Estimates, from a fitted model

For each compound: ML-estimated formation enthalpy per atom [eV atom⁻¹]; ML-estimated heat conductivity [W/mK]; ML-estimated Debye temperature [K]; ML-estimated Hill shear modulus [gigapascals]
LiH3SeO5 (Cc) -1.20 1.24 328 13
LiFeH2CO5 -1.57 3.12 478 31
YBrO -3.31 3.88 261 27
SmClSe -2.36 1.34 229 26
InCl3 (P21/c) -1.39 1.53 165 7.6
Rb2Ta6Ge4O21 -2.58 1.99 369 59
Sc0.6Ti0.4Al3 -0.45 49.4 616 74
Bi4GeSe7 -0.32 0.77 176 22
CrAl -0.16 20.9 543 77
Li3CrF6 -3.13 2.44 518 33
Pt3.6Ni9.4 -0.09 93 359 80
Rb4HgH6 -0.25 1.25 174 9
YbPb2 -0.51 19.0 140 20
FeS0.0276Te0.8924 -0.16 2.44 195 20
AgRu2 0.27 45.1 367 90
Br4FeK -1.16 1.16 128 5.3
Y5H3 -0.51 9.0 308 29
TbN3 -0.55 7.0 355 46
Ho2NiCO6 -2.75 2.55 452 71
Sr11Ir4O24 -2.24 2.57 357 48
GdGa2Co2 -0.47 17.4 306 52
Sc2Se3 -1.91 2.88 297 34
Ba3Nd2O6 (I4/mmm) -3.25 1.27 300 40
Ce5As3 -1.25 1.84 223 34
CeSe2O6 -1.85 1.76 264 20
Sr9CaNb3VO20 -3.17 1.52 432 56
Y4Ge23Pd6 -0.45 13.2 301 41
Ca2TiO4 -3.43 3.25 612 80
Na2Mo 0.26 31.7 194 9
Rb4SrCa2H10 -0.44 2.18 278 14
NaCNTa -0.68 14.9 430 100
PdSb3 -0.28 12.1 210 31